Surrogate-model predictions

orthorhombic NiSi, V_Si-mediated Sn_Si diffusion; surrogate r2SCAN meta-GGA; migration barrier 1.86 eV
rhombohedral LiTaO3, argon hopping between interstitial positions, q=0; ML-predicted r2SCAN meta-GGA; migration barrier 1 eV
monoclinic ZrO2 [#14], carbon in an interstitial position adjacent to vanadium in an interstitial position; ML-estimated HSE06 hybrid DFT (remark: shallow levels aren't counted); (2-/3-) CTL above the VBM 5.09 eV
α-quartz GeO2, iodine hopping between interstitial positions, q=+3; ML-HSE06 hybrid DFT; migration barrier 1.16 eV
Sc2O3 [Ia-3], Se migration by the vacancy mechanism, bixbyite, on O's site, paired with a vacancy of O, charge 0; surrogate HSE06 hybrid DFT; migration barrier 3.12 eV
cubic C [#227], (As_C + Pd_C) complex; ML-estimated HSE06 hybrid DFT (remark: shallow levels aren't counted); (1+/0) CTL above the VBM 1.33 eV
diamond cubic Si [Fd-3m], interstitial Cr next to interstitial Na; ML-predicted HSE06 hybrid DFT; pair binding energy for Fermi level at the valence band maximum (> 0 is attractive) -0.18 eV
wurtzite AlN [#186], (Cd_Al + Mn_Al) complex; surrogate HSE06 hybrid DFT (remark: shallow levels aren't counted); (1+/0) CTL above the VBM 1.11 eV
low quartz (SiO2), (Ag_Si + C_O) complex; ML-HSE06 hybrid DFT (remark: shallow levels aren't counted); (1+/1-) CTL above the VBM 3.47 eV
WC-type TaN, V_N-mediated Mo_N diffusion; ML-estimated r2SCAN meta-GGA; migration barrier 4.93 eV
θ-Al2O3 [#12], (Si_Al + Ta_Al) complex; estimated HSE06 hybrid DFT; pair binding energy for Si_Al^1+ + Ta_Al^0 → (Si_Al–Ta_Al)^1+ (> 0 is attractive) 0.26 eV
baddeleyite-type HfO2, (Al_Hf + B_Hf) complex; ML-predicted HSE06 hybrid DFT (remark: shallow levels aren't counted); (0/2-) CTL below the CBM 4.18 eV
wurtzite BeO [#186], (Mg_Be + H_i) complex; ML-estimated HSE06 hybrid DFT; pair binding energy for neutral defects (> 0 is attractive) 0.27 eV
orthorhombic Si2N2O, tin hopping between interstitial positions, q=+2; ML-HSE06 hybrid DFT; migration barrier 0.89 eV
AlAs [F-43m], Mo migration by the interstitial mechanism, zinc-blende, charge +2; surrogate r2SCAN meta-GGA; migration barrier 1.32 eV
CuAu-I ordered InGaAs2, (O_As + S_As) complex, an ordered alloy; ML-predicted HSE06 hybrid DFT (remark: shallow levels aren't counted); (2+/0) CTL below the CBM 0.13 eV
bixbyite In2O3 [Ia-3], As on O's site next to interstitial Cu; ML-estimated HSE06 hybrid DFT (remark: shallow levels aren't counted); (2+/1+) CTL below the CBM 1.13 eV
HfZrO4 [Pc], Al on Hf's site next to As on Hf's site, an ordered alloy; ML-predicted HSE06 hybrid DFT (remark: shallow levels aren't counted); (2+/1+) CTL below the CBM 5.05 eV
tetragonal HfSiO4 [#141], (Lu_Hf + W_Si) complex; ML-HSE06 hybrid DFT; pair binding energy for Lu_Hf^1- + W_Si^1- → (Lu_Hf–W_Si)^2- (> 0 is attractive) -0.12 eV
4H-SiC, rhenium hopping between interstitial positions, q=-1; ML-estimated r2SCAN meta-GGA; migration barrier 2.15 eV
ZnTe [F-43m], Co migration by the interstitial mechanism, zinc-blende, charge +2; estimated r2SCAN meta-GGA; migration barrier 0.45 eV
BN [F-43m], Se on N's site next to interstitial vanadium (V, which isn't a vacancy); ML-HSE06 hybrid DFT; pair binding energy for neutral defects (> 0 is attractive) 2.54 eV
zinc blende GaAs, tantalum hopping between interstitial positions, q=+1; ML-estimated r2SCAN meta-GGA; migration barrier 1.5 eV
molybdenite (MoS2) [#194], (As_Mo + Te_S) complex; ML-predicted HSE06 hybrid DFT (remark: shallow levels aren't counted); (0/1-) CTL above the VBM 0.33 eV
hexagonal La2O3 [P-3m1], As on La's site next to interstitial F; ML-estimated HSE06 hybrid DFT (remark: shallow levels aren't counted); (3+/2+) CTL above the VBM 0.22 eV
zinc blende GaP, (Zn_Ga + Zr_Ga) complex; estimated HSE06 hybrid DFT (remark: shallow levels aren't counted); (0/1-) CTL above the VBM 2.15 eV
anatase TiO2, manganese hopping between interstitial positions, q=+2; estimated r2SCAN meta-GGA; migration barrier 0.85 eV
tetragonal SnO, magnesium hopping between interstitial positions, q=+2; surrogate HSE06 hybrid DFT; migration barrier 0.66 eV
wurtzite GaN [#186], (Ca_Ga + Ge_Ga) complex; surrogate HSE06 hybrid DFT; pair binding energy for Fermi level at the conduction band minimum (> 0 is attractive) 0.56 eV
ordered zinc blende SiGe, cobalt hopping between interstitial positions, q=+1; estimated r2SCAN meta-GGA; migration barrier 0.56 eV
Ge [Fd-3m], vanadium migration by the interstitial mechanism, diamond-cubic, charge 0; estimated HSE06 hybrid DFT; migration barrier 1 eV
cubic Y2O3 [#206], (C_Y + Sc_Y) complex; surrogate HSE06 hybrid DFT; pair binding energy for C_Y^4- + Sc_Y^1- → (C_Y–Sc_Y)^5- (> 0 is attractive) 0.34 eV